Machine-learning estimates, not calculations

Cmcm TaB(111) on R-3m RbLuO2(10-14); ML-r2SCAN+rVV10 (remark: this method failed a lab check: work of separation); work of separation 1.2 J/m²
orthorhombic Zr3AlN (001)/bcc W (111) interface; ML-r2SCAN+rVV10; work of separation 3.93 J/m²
RuAl (110) coating on Pd2Si (10−11); ML-r2SCAN+rVV10 (remark: this method has passed no lab check, and failed one on pairs that react); work of separation 3.39 J/m²
orthorhombic Cu2GeTe3 (101)/pyrochlore Bi2Ru2O7 (111) interface; ML-r2SCAN+rVV10; work of separation 1.22 J/m²
P63/mmc Zn(0001) on Pnma K2SO4(100); ML-r2SCAN+rVV10 (remark: this method failed a lab check: work of separation); work of separation 0.26 J/m²
Cu (111) coating on ZnO (10−10); ML-r2SCAN+rVV10 (remark: this method failed a lab check: a work of adhesion's change between two substrates); work of separation 1.6 J/m²
C2/m Ni3Sn4(100) on Fm-3m Ni(100); ML-r2SCAN+rVV10; work of separation 3.42 J/m²
Pd (111) coating on TaSi2 (11−21); ML-r2SCAN+rVV10 (remark: this method has passed no lab check, and failed one on pairs that react); work of separation 4.62 J/m²